Compound	Space group	Case	Theory	Remark	Result
Ga2LaPd4	P4_2/mnm	-	ML-r2SCAN	-	electronic density of states at the Fermi level N(EF) 0.463 per eV per atom
Ti6FePd	I4/mmm	-	ML-r2SCAN	-	magnetic polarization J 0.018 T
In2O6SrZr	R3	-	ML-r2SCAN	-	mh* (ab plane) 5.4 m₀
AgAl3Ta2	P6_3/mmc	-	ML-r2SCAN	-	single-crystal elastic constant C44 110.0 GPa
Sr15Sc10Fe12Mo2Au3	P4/mmm	-	ML-r2SCAN	-	product of resistivity and electron mean free path along the least favourable axis 131 ×10⁻¹⁶ Ω m²
TiRhB	Cmcm	-	ML-r2SCAN	-	average phonon frequency 327 1/cm
Ba2Se4Si	Ama2	-	ML-r2SCAN+rVV10	-	largest gap in the phonon spectrum 140 1/cm
non-crystalline SiKBOx (Si:K:B = 70:19:11)	-	-	ML-r2SCAN with HSE06's shift	a learned potential made the glass; this method failed a lab check	index of refraction (n) for 633 nm light 1.462
K5AgP2	P63/mmc	at 300 K	ML-r2SCAN	-	phonon frequency at which cumulative κ_lat reaches 90% of the total 101 1/cm
In2MoO6	Pc	-	ML-r2SCAN shifted to the HSE06 gap	-	optical constant n at 589 nm 2.38
C12H9Cl2CuO3Sn	Cc	-	ML-r2SCAN+rVV10 shifted to the HSE06 gap	-	theoretical maximum power conversion efficiency of a 0.5 μm thick solar cell from direct absorption 0.6 %
GaInS2Se2	C2/c	-	ML-r2SCAN and r2SCAN+rVV10	-	high-frequency polarizability α∞ 24.1 Å³ per formula unit
CdMg4O5	I-4m2	Cd_{O} defect	ML-HSE06	further charges may be stable	E_CBM - E(0/1-) 0.01 eV
Nd9Tl5U6	Cmmm	-	ML-r2SCAN	-	single-crystal elastic constant C13 37 GPa
non-crystalline ZnInTeSnOx (Zn:In:Te:Sn = 69:15:14:2)	-	-	ML-r2SCAN+rVV10	a learned potential made the glass	avg. bond length 2.012 angstrom
SrPdGaCu2	I-4m2	-	ML-r2SCAN	-	dielectric loss factor ε″ at 633 nm wavelength 12.3
Hf2LuN5Zr	Cmc2_1	-	ML-r2SCAN	-	volume per atom 12.5 Å^3/atom
Na6SeS5	R3m	-	ML-r2SCAN with spin–orbit coupling	-	r2SCAN band gap with spin-orbit coupling 1.70 eV
Ba4CoO14Si4Zn	P-4	-	ML-r2SCAN+U and HSE06	-	high-frequency polarizability α∞ 33.0 Å³ per formula unit
Lu3ZrC3	I4132	-	ML-r2SCAN	-	modulus of elasticity 207 GPa
Bi4O3Pd3	I-43d	-	ML-r2SCAN+rVV10	-	imaginary dielectric function ε2 (interband only) at 1 eV 19.2
Ca3Os4Sn4	P-6m2	-	ML-r2SCAN	-	ρ0 × λ 24.6 ×10⁻¹⁶ Ω m²
S5Sr2ZnZr	P-1	-	ML-r2SCAN and PBEsol+U	-	refractive index 2.58
CsF5Sn	C2/c	-	ML-r2SCAN	-	predicted smallest direct gap 5.79 eV